ML-r²SCAN gives YBa4Mg5 (space group P4/mmm) an elastic constant (C33) of 30 GPa. ML-r²SCAN predicts that CuIn2Pt9 (space group P4/mmm, #123) has a Young's modulus of 171 GPa.